Values estimated by a neural network for possibly hypothetical materials.

ML-DFT-r2SCAN run on ZnIn6Br8 (R-3) finished: r2SCAN band gap without spin-orbit coupling = 2.3 eV
ML-DFT-r2SCAN run on MnPd6Bi (P4/mmm) finished: DOS(EF) (with SOC) = 0.46 per eV per atom